Surrogate-model predictions

A nearest-neighbor pair of Cd substituting for Hf and a Ba atom occupying a Hf site in monoclinic HfO2 (P21/c) was studied in estimated HSE06, where its energy released by the reaction Ba_Hf(-2) + Cd_Hf(-2) → Ba_Hf–Cd_Hf(-4) equals -0.46 eV.

Ge occupying one Ga site next to La occupying one Ga site in zinc-blende GaAs (F-43m) was studied in surrogate HSE06, where its association energy for Ge_Ga(+1) + La_Ga(0) → Ge_Ga–La_Ga(+1) equals 0.06 eV.

Within ML-predicted HSE06, a nearest-neighbor pair of an O interstitial and a H_i interstitial in cubic BAs (remark: shallow levels aren't counted) is found to have a +1/0 ionization level above the VBM of 0.81 eV.

S substituting for O with interstitial N as its nearest neighbour in litharge-type SnO was studied in ML-HSE06, where its binding energy (positive if they attract) (between neutral defects) equals 0.09 eV.

A single F atom replacing O as a nearest neighbour of the Se_O substitutional defect in rock-salt MgO was studied in surrogate HSE06, where its binding energy (positive if they attract) (between neutral defects) equals 0.18 eV.

Within ML-predicted HSE06, Ge at an In site beside a Ca atom occupying an In site in bixbyite In2O3 (Ia-3) is found to have a binding energy (positive if they attract) (Ca_In(-1) + Ge_In(+1) → Ca_In–Ge_In(0)) of 0.55 eV.

Ca atom at an interstitial site with charge +2 in rhombohedral LaAlO3 was studied in ML-r2SCAN, where its migration energy equals 1.64 eV.

Within surrogate r2SCAN, Ag_i in charge state +1 in Cu2O (Pn-3m) (cuprite) is found to have an activation energy for migration of 0.33 eV.

Interstitial nickel beside a S_Ge substitution in germanium was studied in surrogate HSE06, where its binding energy (positive if they attract) (between neutral defects) equals 0.46 eV.

Within ML-HSE06, the 1NN complex of the Ga_Al substitutional defect with As substituting for N in wurtzite AlN (P63mc) (remark: shallow levels aren't counted) is found to have a +2/+1 level relative to the VBM of 0.72 eV.

Within surrogate HSE06, Br on O's site next to interstitial H in rutile GeO2 (P42/mnm) is found to have an energy gain upon Br_O(+1) + H_i(+1) → Br_O–H_i(+2) of -0.26 eV.

Within estimated HSE06, C at an interstitial site directly beside Sn at a site normally held by Si in Si2N2O (Cmc21) (remark: shallow levels aren't counted) is found to have a ε(+1/0) − E_V of 2.22 eV.